Provenance: each value below was estimated by a machine-learned model emulating the named method, and none was calculated or measured. Some random noise has been added.

Modelling N at an interstitial site at the buried interface of a-Tm₀.₇Al₀.₃O₀.₉₁N₀.₃₉-covered SiGe₃ (001) (remark: an idealized interface; a learned potential made the glass) with ML-predicted r²SCAN, one finds that the segregation energy (dopant energy at the best interface site minus that inside the semiconductor) is 0.1 eV.
When Sr on Si's site next to interstitial Cr in diamond cubic Si (Fd-3m) is treated with ML-predicted HSE, the binding energy of the complex for neutral defects (positive means attraction) is about 2.7 eV.
The table lists the ML-predicted HSE pairing energy (neutral defects, positive means attraction) for the (Cr_i + C_Al) complex in corundum (aluminium oxide) as 4.1 eV.
Property: incremental binding energy (separate cluster and interstitial minus the combined complex, all neutral); system: a vacancy with four C on neighbouring lattice sites in diamond-cubic germanium with one Mn atom in an interstitial position attached; ML-predicted HSE value: 3.4 eV.
In the case of an interface between a-Hf₀.₇Al₀.₃O₁.₅₉N₀.₁₈ and SiGe (001) containing N on the Si sublattice (remark: an idealized interface; a learned potential made the glass), the energy of segregation (dopant at the optimal interface site minus dopant in the semiconductor) from ML-predicted r²SCAN is -1.3 eV.
For Zr on Ge's site next to interstitial Cu in diamond-cubic Ge (Fd-3m), ML-predicted HSE gives the E_b (neutral defects, energy released on pairing) as about 2.0 eV.
Estimated pair binding energy for an added Ag atom on top of the layer immediately neighbouring substitutional H on the Se site in 1L-WSe₂ (remark: all defects neutral) (ML-predicted HSE): 2.1 eV.
